Surrogate-model predictions

formula	space group	system	method	remark	result
diamond cubic Si	Fd-3m	Ag on Si's site next to interstitial N	surrogate HSE06	shallow levels aren't counted	transition level below conduction band (+1/0) 0.93 eV
4H-SiC	-	1NN complex of one F atom in place of a host C atom with an extra C atom between lattice sites	ML-HSE06	shallow levels aren't counted	E_C − ε(+1/0) 0.95 eV
m-HfO2	-	Se_O substitutional defect immediately neighbouring Ba occupying one Hf site	ML-HSE06	shallow levels aren't counted	depth of the 0/-2 level below the CBM 3.09 eV